Pna21 MgGeN2(010) on F-43m ZnTe(110) by ML-r2SCAN+rVV10 with HSE06 band edges => valence band offset (MgGeN2 relative to ZnTe) -1.65 eV